Output of a DFT surrogate for materials that may not exist (not first-principles results):

monoclinic C8H8Br2N2O3 in #9 was studied in ML-r2SCAN+rVV10, where its Debye sound velocity v_D equals 1.91 km s⁻¹.
hexagonal Laves phase Be2Re was studied in ML-r2SCAN, where its Debye sound velocity v_D equals 4.46 km s⁻¹.
ZnTi2N3 in C2/m was studied in ML-r2SCAN, where its Debye sound velocity v_D equals 5.57 km s⁻¹.
BaAg2CuF6 in C2/m was studied in ML-r2SCAN, where its Debye sound velocity v_D equals 1.73 km s⁻¹.